Output of a DFT surrogate for materials that may not exist (not first-principles results):

When Hg3Te2Se (C2, no. 5) is calculated with ML-r²SCAN+rVV10, the modulus of rigidity (G) is 12.3 GPa.
When Sm2Ru2Ge (samarium ruthenium germanide) (C2/c, no. 15) is calculated with ML-r2SCAN meta-GGA, the modulus of rigidity (G) is 34.1 GPa.
When Sr2Al2O5 (strontium aluminum oxide) (P21/c, no. 14) is calculated with ML-r2SCAN meta-GGA, the modulus of rigidity (G) is 42.2 GPa.
We ran ML-r²SCAN+rVV10 on Ca2LaAgSe4 (calcium lanthanum silver selenide) (P2/m, no. 10) and found that its modulus of rigidity (G) is 26.0 GPa.
We ran ML-r2SCAN meta-GGA on CaPdAsO6 (P312, no. 149) and found that its modulus of rigidity (G) is 53 GPa.
When Zr2Au2In intermetallic (P4/mbm, no. 127) is calculated with ML-r2SCAN meta-GGA, the modulus of rigidity (G) is 52 GPa.
When NdBiTe (neodymium bismuth telluride) (P4/nmm, no. 129) is calculated with ML-r²SCAN+rVV10, the modulus of rigidity (G) is 34.1 GPa.
When Sc12CuP4Pd (P21/m, no. 11) is calculated with ML-r2SCAN meta-GGA, the modulus of rigidity (G) is 48.4 GPa.